Rough figures, taken from calculations and perturbed at random

HfZrO4 in Pc, extra, interstitial H atom beside C in place of one O atom, an ordered alloy / approximate HSE06 / transition level above valence band (+3/+1) 2.52 eV
α-Al2O3, Ga_Al-Si_Al complex / approximate HSE06 / Fermi-level-dependent binding energy at the valence band's top 0.05 eV
diamond cubic Si in Fd-3m, gold substituting for silicon paired with interstitial oxygen / approximate HSE06 / binding energy with pair and constituents neutral 0.06 eV
monoclinic ZrO2, Hf at a site normally held by Zr and La at a site normally held by Zr on neighbouring sites / approximate HSE06 / defect-pair binding energy for Hf_Zr(0) + La_Zr(0) → Hf_Zr–La_Zr(0) -0.03 eV
monoclinic HfO2, S on the O site paired with a Li_i interstitial / approximate HSE06 (remark: S_O–Li_i(+5) may not be converged; a level of S_O–Li_i may be missing) / binding energy (positive if they attract) (S_O(+4) + Li_i(+1) → S_O–Li_i(+5)) -0.68 eV
4H-SiC, As on Si's site next to P on C's site / approximate HSE06 (remark: As_Si–P_C(+2) can rearrange into a lower defect) / association energy for As_Si(+1) + P_C(+1) → As_Si–P_C(+2) -0.83 eV
β-Ga2O3 in C2/m, vacancy on the gallium site paired with an extra, interstitial hydrogen atom / approximate HSE06 (remark: v_Ga–H_i(+2) can rearrange into a lower defect; the host may rearrange around v_Ga–H_i(+2); v_Ga–H_i can rearrange into a lower defect; v_Ga(+1) can rearrange into a lower defect; the host may rearrange around v_Ga(+1); v_Ga can rearrange into a lower defect) / defect-pair binding energy for v_Ga(+1) + H_i(+1) → v_Ga–H_i(+2) 1.15 eV
wurtzite AlN in P63mc, complex of a Hf atom occupying an Al site and Ti at an Al site / approximate HSE06 / association energy for Hf_Al(0) + Ti_Al(-1) → Hf_Al–Ti_Al(-1) 0.98 eV
α-quartz SiO2, nitrogen at an oxygen site paired with interstitial copper / approximate HSE06 / location of ε(+1/0) above the valence band edge 2.86 eV
ZnO, O-site F with an adjacent O vacancy with charge +3, wurtzite / approximate HSE06 (remark: The guest and the vacancy have formal charges of one sign, so they may repel, and be kept together only by the definition; The lowest form's or the saddle's largest moves, in the smaller cell and then in HSE06, add up to over 0.8 Å, so HSE06's value is less sure) / energy barrier for diffusion (excluding formation) (within the (0 0 1) plane) 1.08 eV
cubic Y2O3 in Ia-3, Al_Y-O_i pair / approximate HSE06 / transition level above valence band (+2/0) 0.97 eV
MgO in Fm-3m, N on O's site next to Ti on Mg's site / approximate HSE06 / thermodynamic charge transition level (0/-1) from the valence band 6.21 eV
zinc-blende InP in F-43m, O at a site normally held by P and one Si atom in place of a host In atom side by side / approximate HSE06 / energy of the +2/0 transition below the conduction band bottom 0.35 eV
CuAu-I ordered InGaAs2 in P-4m2, S on As's site next to Si on Ga's site, an ordered alloy / approximate HSE06 / pair binding energy at total charge +2 -0.38 eV
2H-MoS2 in P63/mmc, F on S's site next to interstitial H / approximate HSE06 / complex binding energy, F_S(+1) + H_i(+1) → F_S–H_i(+2) 0.33 eV
2H-WS2 in P63/mmc, O at a site normally held by S and a vacant S site side by side / approximate HSE06 / association energy for O_S(0) + v_S(-1) → O_S–v_S(-1) 0.03 eV
C in Fd-3m, C atom at an interstitial site beside a S atom occupying a C site / approximate HSE06 / pair binding energy at total charge +2 1.02 eV
wurtzite GaN in P63mc, substitutional Fe on the Ga site next to one C atom in place of a host Ga atom / approximate HSE06 / E_B (neutral) 1.64 eV
bulk hexagonal BN, Al occupying one B site as a nearest neighbour of the B monovacancy / approximate HSE06 (remark: v_B can rearrange into a lower defect) / defect-pair binding energy for Al_B(0) + v_B(-1) → Al_B–v_B(-1) 1.39 eV
bixbyite In2O3, Hf on In's site next to Mo on In's site / approximate HSE06 / binding energy of the complex formed via Hf_In(+1) + Mo_In(+1) → Hf_In–Mo_In(+2) -0.1 eV